Estimated by a model fitted to DFT

CuAu(101) on GaN(11−20) (wurtzite structure); surrogate r2SCAN+rVV10 (remark: this method failed its lab check); work of separation: 1.42 J/m^2
cubic ZrC (100)/cubic LaS (100); surrogate r2SCAN+rVV10; work of separation: 1.22 J/m^2
cubic AcH2 (111)/rhombohedral Sb2Te3 (0001); surrogate r2SCAN+rVV10 (remark: this method failed a lab check: work of separation); work of separation: 1.31 J/m^2
hexagonal Co (0001)/hexagonal Nb5N6 (0001); surrogate r2SCAN+rVV10; work of separation: 2.56 J/m^2
γ′-Cu3Al (100)/cubic TmAu (111); surrogate r2SCAN+rVV10; work of separation: 2.62 J/m^2
Pm-3m Pd3Sn(100) on Pm-3m ZrRu(100); surrogate r2SCAN+rVV10; work of separation: 4.59 J/m^2
rhombohedral LaCuO3 (01-12)/cubic SrHg (100); surrogate r2SCAN+rVV10; work of separation: 5.35 J/m^2
hexagonal TaS2 (0001)/orthorhombic OsP2 (010); surrogate r2SCAN+rVV10 (remark: this method failed a lab check: work of separation); work of separation: 0.94 J/m^2
hexagonal NdGa2 (0001)/cubic LiBr (110); surrogate r2SCAN+rVV10 (remark: this method failed a lab check: work of separation); work of separation: 0.74 J/m^2
Pm-3m Fe4N(110) on I4/mcm Pt3Ge(112); surrogate r2SCAN+rVV10; work of separation: 4.17 J/m^2
Fm-3m Cu(100) on P-3m1 ZrSe2(0001); surrogate r2SCAN+rVV10 (remark: this method failed a lab check: work of separation); work of separation: 1.09 J/m^2
Pnma NiGe(101) on Fm-3m Pd(110); surrogate r2SCAN+rVV10; work of separation: 3.91 J/m^2